Formula	Space group	Case	Functional	Remark	Result
monoclinic Ni15Co32As	Cm, no. 8	-	ML-r2SCAN meta-GGA	-	K0 215 GPa
Rh2B	Pnma	-	ML-r2SCAN meta-GGA	-	ρ(300 K) 62 μΩ cm
Tl(0001)/MgB-ended MgB2(10−14) (aluminium diboride structure) interface	-	-	ML-r2SCAN+rVV10	this method failed a lab check	work of separation 1.17 J m⁻²
tetragonal AlCsSi4Te10	I-4, no. 82	-	ML-r2SCAN meta-GGA	-	predicted bandgap energy 2.05 eV
TaTe4(100) [P4/mcc] on SnO2(110) [P42/mnm]	-	-	ML-r2SCAN+rVV10	this method failed a lab check	work of separation 0.60 J m⁻²
monoclinic Zr5ThC4N2	P21/m, no. 11	-	ML-r2SCAN meta-GGA	-	ρ(300 K) 27.8 μΩ cm
ScBO3(10-14) [R-3c] covered by PbCl2(001) [Pnma]	-	-	ML-r2SCAN+rVV10 with HSE06 band edges	-	VBO (PbCl2 relative to ScBO3) 0.75 eV
W(110)/Mo2N(100) (anti-anatase structure) interface	-	-	ML-r2SCAN+rVV10	this method failed a lab check	work of separation 4.61 J m⁻²
Y15Mn2Al5Ge7Ir21	Pmmm	-	ML-r2SCAN meta-GGA	-	E_f -0.94 eV/atom
monoclinic AlFeAc2O6	C2/m, no. 12	-	ML-HSE06 hybrid DFT	-	predicted bandgap energy 3.58 eV
Ag6ZrF12	R-3	(10-14) surface	ML-r2SCAN meta-GGA	-	specific surface energy 0.29 J m⁻²
non-crystalline Hf0.72Mg0.28O1.72	-	-	ML-r2SCAN meta-GGA	a learned potential made the glass	dielectric constant κ (static) 17.5
Sc3Mn4Ge4	Immm	(121) surface	ML-r2SCAN meta-GGA	-	specific surface energy 1.33 J m⁻²
non-crystalline Ge0.49S0.31Te0.2	-	-	ML-r2SCAN+rVV10	a learned potential made the glass	gravimetric density 4.46 g cm⁻³
fcc Ag	-	dilute Co impurity	ML-r2SCAN meta-GGA	-	impurity solution energy relative to its pure element 1.19 eV
Si(110) [Fd-3m] covered by Cu2SiS3(010) [Cc]	-	-	ML-r2SCAN+rVV10 with HSE06 band edges	-	VBO (Cu2SiS3 relative to Si) -0.37 eV
triclinic Ga2BaTe4S3	P-1, no. 2	-	ML-HSE06+D3	-	predicted bandgap energy 1.09 eV
monoclinic Be2Ge2AsP3	C2, no. 5	point defect H_i, growth conditions giving the lowest defect formation energy	ML-r2SCAN with HSE06 band edges	further charges may be stable	defect formation energy at mid-gap 1.92 eV
Pb(001)/Ta-ended Ta2AlC(0001) (211 MAX structure) interface	-	-	ML-r2SCAN+rVV10	this method failed a lab check	work of separation 2.60 J m⁻²
non-crystalline Sr0.46Si0.44Ti0.1O1.54	-	-	ML-r2SCAN meta-GGA	a learned potential made the glass	E_form -3.18 eV/atom
tetragonal MgBeAg3Ge7PdN13	P-4m2, no. 115	-	ML-r2SCAN meta-GGA	without LO-TO splitting	top zone-centre optical mode 864 cm-1
amorphous Zn83Si10Hf7 oxide	-	-	ML-r2SCAN meta-GGA	a learned potential made the glass	dielectric constant κ (static) 12.3
Pb0.5Ba0.5TiO3/Bi0.5La0.5ScO3 heterostructure, coherently strained to (001)-oriented AgTa0.25Nb0.75O3	-	-	an ML model of a dielectric-dependent hybrid+SOC	this method failed a lab check	CBO (La0.5Bi0.5ScO3 relative to Ba0.5Pb0.5TiO3) 1.28 eV
(100) cubic Nb3ZrC4 surface	Pm-3m, no. 221	-	an ML model of the study of adsorption in HSE06 (starting from r2SCAN's structures)	-	hybrid-DFT (HSE06) adsorption energy for *O 0.17 eV